crystal; space group; case; method; remark; transition level above valence band (+1/0) [eV]
tin diselenide; R-3m, #166; Sb atom occupying a Sn lattice site; ML-r2SCAN+rVV10 with HSE06 band edges; further charges may be stable; 0.74
yttrium oxyselenide; P-3m1, #164; missing O atom; ML-HSE06 hybrid DFT; further charges may be stable; 2.18
BeCd₄S₅; I-4, #82; Cl atom occupying a S lattice site; ML-HSE06 hybrid DFT; further charges may be stable; 2.60
MgBe3S4; P-43m; Be on S's site; ML-HSE06 hybrid DFT; further charges may be stable; 2.87
MgCsAsO₄; R-3, #148; missing O atom; ML-HSE06 hybrid DFT; further charges may be stable; 1.87
AgCd2GaS4; Pmn21; Mg on Ga's site; ML-HSE06 hybrid DFT; further charges may be stable; 0.04
indium arsenide; F-43m, #216; Ag atom occupying an In lattice site; ML-HSE06 hybrid DFT; further charges may be stable; 0.01
Al₂CS; P-4m2, #115; P atom occupying a C lattice site; ML-HSE06 hybrid DFT; further charges may be stable; 1.15
BAsO4; P3121; Ga on B's site; ML-DD-RSH-CAM; further charges may be stable; 2.13
Mo₈Eu₄RbCs₃O₃₂; C2, #5; native O interstitial; ML-HSE06 hybrid DFT; further charges may be stable; 1.21
lutetium niobate; C2/c, #15; Rh atom occupying a Nb lattice site; ML-r2SCAN with HSE06 band edges; further charges may be stable; 1.18
InK₂CsO₃; C2/m, #12; S atom occupying an O lattice site; ML-r2SCAN with HSE06 band edges; further charges may be stable; 0.77
MoUO₅; Pcca, #54; missing O atom; ML-r2SCAN with HSE06 band edges; further charges may be stable; 1.56
SmAs₃O₉; P2₁/m, #11; missing O atom; ML-r2SCAN with HSE06 band edges; "further charges may be stable; 4f levels left out"; 1.77
ZnCaS₂; Pmn2₁, #31; Ir atom occupying a Ca lattice site; ML-HSE06 hybrid DFT; further charges may be stable; 1.06
beryllium diphosphide; C2/c, #15; Te atom occupying a P lattice site; ML-r2SCAN with HSE06 band edges; further charges may be stable; 1.25
Ag2CdSiTeSe3; Cm; Nd on Cd's site; ML-DD-RSH-CAM; "further charges may be stable; 4f levels left out"; 1.41
CdTl₇AlAs₁₀; Pnnm, #58; As antisite on the Al site; ML-DD-RSH-CAM; further charges may be stable; 0.26
ZnInGaO4; Cmcm; Sn on Ga's site; ML-HSE06 hybrid DFT; further charges may be stable; 2.72
ScAgO₂; R-3m, #166; F atom occupying an O lattice site; ML-HSE06 hybrid DFT; further charges may be stable; 3.01
Cd₂GeSiAs₄; I-4, #82; O atom occupying an As lattice site; ML-r2SCAN+rVV10 with HSE06 band edges; further charges may be stable; 0.43
Mg₃Cs₄H₁₀; Cmce, #64; interstitial Sn atom; ML-HSE06 hybrid DFT; further charges may be stable; 2.41
Zr₃HfO₈; P1, #1; native Hf interstitial; ML-HSE06 hybrid DFT; further charges may be stable; 4.25
gallium tantalate; C2/m, #12; Co atom occupying a Ta lattice site; ML-HSE06 hybrid DFT; further charges may be stable; 0.87
scheelite-type calcium chromate; -; Ca antisite on the Cr site; ML-r2SCAN with HSE06 band edges; further charges may be stable; 1.74
Al₇InN₈; Cm, #8; Si atom occupying an Al lattice site; ML-r2SCAN with HSE06 band edges; further charges may be stable; 4.48
Cu₂B₂SeTe₃; C2, #5; Se antisite on the B site; ML-HSE06 hybrid DFT; further charges may be stable; 0.16
CaLaAgTe3; P21/m; Eu on Ca's site; ML-HSE06 hybrid DFT; further charges may be stable; 0.24
calcium tungstate; Ccce, #68; Cl atom occupying an O lattice site; ML-HSE06 hybrid DFT; further charges may be stable; 3.78
MoWSe₄; P-6m2, #187; Sb atom occupying a W lattice site; ML-r2SCAN+rVV10 with HSE06 band edges; further charges may be stable; 0.32
disodium cyanamide; I4/mmm, #139; Si atom occupying a N lattice site; ML-HSE06 hybrid DFT; further charges may be stable; 1.57
Bi25AcO39; P1; Bi on Ac's site; ML-r2SCAN with HSE06 band edges; further charges may be stable; 0.95